Values estimated by a neural network for possibly hypothetical materials.

KCo3Ru4O12 in Im-3, No. 204 was studied in ML-r²SCAN+U, where its maximum atomic magnetic moment μ_max equals 2.11 μB.